Task: estimate the ML-r2SCAN meta-GGA result for Cu2GaAlIr2S2 [C2].
Answer: mean vibrational frequency 203 cm^-1

Task: estimate the ML-r2SCAN meta-GGA result for cubic AlPtRhTi [F-43m].
Answer: mean vibrational frequency 183 cm^-1

Task: estimate the ML-r2SCAN meta-GGA result for monoclinic HfO8Sr4Ti [C2/m].
Answer: mean vibrational frequency 288 cm^-1

Q: What does ML-r2SCAN meta-GGA give for tetragonal Ga2O8RuY2 [I-42m]?
A: The mean vibrational frequency is 358 cm^-1.